Calculated results with some random noise added

Calculations on Ge on Si's site next to a vacancy of Si in 4H-SiC with approximate HSE06 (remark: Ge_Si–v_Si(-4) may not be converged; Ge_Si–v_Si can rearrange into a lower defect; at or just beyond a band edge in HSE06) yield a ε(-3/-4) − E_V of 2.91 eV. Calculations on C on O's site next to Ta on Hf's site in polar orthorhombic HfO2 with approximate HSE06 yield a thermodynamic -1/-3 level above the valence band of 5.34 eV.